Approximate values from a learned model for possibly hypothetical materials (not calculations).

## amorphous Al2O3/largely disordered CrMo interface, with 4.5 O/nm² at the interface
ML-DFT-r2SCAN results
remark: a learned potential made the glass
unrelaxed Wad: 1.9 J m⁻²

## CuBS2 (Pna21), interstitial H
an ML model of the study of a defect (r2SCAN+rVV10, against HSE06's band edges) results
remark: further charges may be stable
E_f(defect) at EF = (EV + EC)/2 for the most favorable chemical potentials: 1.7 eV

## monoclinic lanthanum tantalate (C2/c), Zr_La defect, at the allowed chemical potentials that minimize its formation energy
ML-r2SCAN with HSE06 band edges results
remark: further charges may be stable
E_form (EF at midgap): -0.4 eV

## In0.375Ga0.625As/In0.0625Al0.9375As heterojunction grown on In0.4375Al0.5625As(001)
ML-HSE06 with spin–orbit coupling results
remark: this method failed a lab check
valence band offset (In0.375Ga0.625As relative to In0.0625Al0.9375As): 0.4 eV

## Ca3Sn4Pt19Au15 (Pm-3m)
ML-DFT-r2SCAN results
formation enthalpy: -0.3 eV per atom

## Sb in Ag at 750 K
ML-DFT-r2SCAN results
free energy of grain boundary segregation: -0.2 eV

## orthorhombic BPSe4(301) (I222), from the bulk band edges
ML-DFT-HSE06 results
E_vac − E_VBM: 6.0 eV

## AlP/AlAs0.3125P0.6875 on GaAs(001)
ML-HSE06 with spin–orbit coupling results
remark: this method failed a lab check
conduction band offset (AlAs0.3125P0.6875 relative to AlP): 0.1 eV